Estimated by a model fitted to DFT

Within ML-HSE06, As on Si's site next to interstitial Mn in diamond cubic Si (space group Fd-3m) is found to have a neutral binding energy of 0.36 eV.
The first-neighbour pair formed by one N atom in place of a host O atom and the Cd_Hf substitutional defect in baddeleyite-type HfO2 was studied in ML-HSE06, where its binding energy (positive if they attract) (Cd_Hf(-2) + N_O(-1) → Cd_Hf–N_O(-3)) equals -0.54 eV.